Approximate values from a learned model for possibly hypothetical materials

Calculations on Y5Co3 in I4/mcm with ML-r²SCAN yield a spin polarisation of the current of 13 %.

With ML-r²SCAN, we obtain for potassium tetrafluoroaurate (KAuF4) in I4/mcm a bulk-to-shear modulus ratio of 2.42.

Calculations on Hf2Cr2C3 in C2/m with ML-r²SCAN yield an elastic constant C13 of 113 GPa.

Calculations on Ca3Mn3SiSe2S3 in R3m with ML-r²SCAN yield a specific heat cv at 298 K of 0.489 J/g·K.

Calculations on La3Ru4Ni4 in Immm with ML-r²SCAN yield a universal elastic anisotropy (AU) of 0.78.

With ML-r²SCAN, we obtain for Y6TiHf in P4/mmm an atomisation energy per atom including spin-orbit effects of 4.21 eV per atom.

Calculations on Sr2CaNi12P5 in R3 with ML-r²SCAN yield an interband imaginary permittivity ε″ at 5 eV of 5.67.

Calculations on HfTiGa6 in C2/m with ML-r²SCAN yield a mass density of 8.12 g/cm3.